Estimates, from a fitted model

Columns: ML-estimated band gap energy [eV]; ML-estimated volume per atom [Å³]; ML-estimated Young's modulus [GPa]; ML-estimated enthalpy of formation ΔH_f [eV/atom]
Sr2CoGe2S6Se0.97O0.03: 2.2 24 54 -1.18
TlBi0.5As0.5S2: 1.4 26 31 -0.33
Lu0.61Pr0.39VO4: 3.5 13.7 130 -3.13
Ho0.95Ce0.05In2S4: 1.4 23 67 -1.27
BSb0.89Bi0.11: 1.2 18.0 180 0.18
BiI0.6Br0.4: 0.15 37 20 -0.38
Cu2ZnIn0.93Si0.07O4: 2.2 12.3 110 -1.35
Na9Fe5O12: 2.3 13.3 80 -1.77